ML estimates for known or invented materials:

We ran ML-r2SCAN and r2SCAN+rVV10 on Ag2ZnSiTe4 [I-42m] and found that its static dielectric constant is 11.5.

When Mn(TaO4)F [P-1] is calculated with ML-r2SCAN+U and HSE06, the static dielectric constant is 23.6.

We ran ML-DFT-r2SCAN on RhNaBrO6 [P312] and found that its static dielectric constant is 10.1.

When Na2MnFeO4 [Pc] is calculated with ML-r2SCAN, with HSE06's ε∞, the static dielectric constant is 7.6.

When sodalite-type Al6Sr4O12Se is calculated with ML-DFT-r2SCAN, the static dielectric constant is 9.1.

When MgP7 [P2_1/c] is calculated with ML-DFT-r2SCAN, the static dielectric constant is 11.4.

When Al2Mg2NdLaSe8 [I-4] is calculated with ML-r2SCAN and r2SCAN+rVV10, the static dielectric constant is 16.4.

We ran ML-r2SCAN, with HSE06's ε∞ on BeAc2O4 [P2_1/c] and found that its static dielectric constant is 27.7.

When Y2NiRuO6 [P21/c] is calculated with ML-r2SCAN+U and HSE06, the static dielectric constant is 16.4.

We ran ML-r2SCAN and HSE06 on Gd3CoO6 [P-1] and found that its static dielectric constant is 17.8.

When ZrSrTeSe6 [P312] is calculated with ML-PBE0, the static dielectric constant is 22.2.

When LaSeO3Cl [Pnma] is calculated with ML-DFT-r2SCAN, the static dielectric constant is 10.1.

We ran ML-r2SCAN and r2SCAN+rVV10 on In9KSi2S18 [C2/m] and found that its static dielectric constant is 17.0.

We ran ML-r2SCAN+U and HSE06 on RaSrFe2Si4O12 [P42mc] and found that its static dielectric constant is 8.7.

We ran ML-DFT-r2SCAN on Si2O3F2 [R-3m] and found that its static dielectric constant is 3.88.

We ran ML-r2SCAN and r2SCAN+rVV10 on NaTeH3Pd [P1] and found that its static dielectric constant is 12.4.

When Pr2OSeF2 [P6_3/m] is calculated with ML-DFT-r2SCAN, the static dielectric constant is 13.6.

When FeAgP2O7 [P2_1/c] is calculated with ML-r2SCAN+U and HSE06, the static dielectric constant is 9.9.

When ordered Mg0.75Zn0.25S [C2] is calculated with ML-HSEsol, the static dielectric constant is 6.8.

When ordered CaSe0.5S0.5 [I-42d] is calculated with ML-r2SCAN and r2SCAN+rVV10, the static dielectric constant is 6.46.

We ran ML-DFT-r2SCAN on CuYBaS3 [Cmcm] and found that its static dielectric constant is 14.4.

When Ga2RbCsBr8 [R-3] is calculated with ML-r2SCAN and r2SCAN+rVV10, the static dielectric constant is 5.52.

We ran ML-r2SCAN+U and HSE06 on CuCrThSbO7 [P-1] and found that its static dielectric constant is 15.3.

When MgBaSr2Se4 [P2/m] is calculated with ML-r2SCAN and r2SCAN+rVV10, the static dielectric constant is 16.8.

When Zr5Ge3O16 [C2] is calculated with ML-DFT-r2SCAN, the static dielectric constant is 19.3.

When Mg2NbIr [F-43m] is calculated with ML-r2SCAN and r2SCAN+rVV10, the static dielectric constant is 41.5.

When PbCa7Se6S2 [P4/mmm] is calculated with ML-r2SCAN and r2SCAN+rVV10, the static dielectric constant is 17.4.

When InPSe2S2 [P1] is calculated with ML-r2SCAN and r2SCAN+rVV10, the static dielectric constant is 9.2.

We ran ML-DFT-r2SCAN on AgMgAcAs2 [P3m1] and found that its static dielectric constant is 20.6.

We ran ML-r2SCAN0 on Sn2SiO4 [P-1] and found that its static dielectric constant is 14.6.

When hematophanite-type Fe3Pb4O8Br is calculated with ML-DFT-r2SCAN, the static dielectric constant is 40.5.

We ran ML-r2SCANh on Co2La4O9 [P1] and found that its static dielectric constant is 23.8.